Values estimated by a neural network

crystal	space group	case	functional	remark	result
Bi3RhNb11WO36	P1	-	ML-HSE	-	estimated band gap E_g 2.34 eV
SrPtAu	P-6m2	-	ML-r²SCAN	-	heat of formation -0.76 eV per atom
amorphous Sr49Si28As23 oxide	-	-	an ML model of a learned potential	-	mass per unit volume 3.87 g/cm³
ScCu3Al2(0001)	P-3m1	-	ML-r²SCAN	-	surface energy σ 1.47 J/m²
Fmmm Rb2P3(001) on R3m MoS2(0001)	-	-	ML-r2SCAN+rVV10 with HSE06 band edges	-	valence band discontinuity ΔE_v (positive if higher in Rb2P3) 0.97 eV
In0.8125Ga0.1875P/Zn0.875Cd0.125Se on GaSb(110)	-	-	ML-HSE06 + spin-orbit coupling	this method failed a lab check	conduction band discontinuity ΔE_c (positive if higher in Zn0.875Cd0.125Se) 0.18 eV
As	R-3m	Rh in dilute solid solution	ML-r2SCAN+rVV10	-	enthalpy of solution from the pure element 0.00 eV
WTi4	P3	-	ML-r²SCAN	-	electron-phonon resistivity at 300 K 144 μΩ cm
amorphous Se53Ti47 oxide	-	-	ML-r2SCAN+rVV10	a learned potential made the glass	density (d) 4.07 g/cm³
Lu3Si on amorphous ZrO2	-	-	ML-r²SCAN	a learned potential made the glass	unrelaxed work of adhesion 4.55 J/m²
Ba0.5Pb0.5SnO3/Ba0.5Pb0.5TiO3 heterojunction (substrate: K0.5Ag0.5NbO3(001))	-	-	an ML model of a dielectric-dependent hybrid + spin-orbit coupling	this method failed a lab check	conduction band discontinuity ΔE_c (positive if higher in Ba0.5Pb0.5TiO3) 0.11 eV
Sc2Nb3Pd2	C2/m	-	ML-r²SCAN	-	heat of formation -0.31 eV per atom
TiO2	P42/mnm	Gd on Ti's site, in the growth that favours it most	ML-r2SCAN with HSE06 band edges	further charges may be stable	formation energy with the Fermi level at midgap 1.53 eV
BaCd2(PO4)2	R-3	-	ML-r²SCAN	-	effective hole mass 3.3 mₑ
Si0.09375Ge0.90625/AlAs0.5625P0.4375 on AlAs0.8125P0.1875(001)	-	-	ML-HSE06 + spin-orbit coupling	this method failed a lab check	conduction band discontinuity ΔE_c (positive if higher in AlAs0.5625P0.4375) -0.25 eV
AgSbSe2	R-3	-	ML-r2SCAN+rVV10	-	shear modulus 12.8 GPa